Machine-learning estimates, not calculations

alpha-quartz silicon dioxide in P3221, nearest-neighbor Cu_Si–V_O pair; ML-hybrid DFT (HSE06); Eb (energy released on pairing) for (Cu_Si–V_O) (q = -2) from Cu_Si (q = -2) + V_O (q = 0): 2.71 eV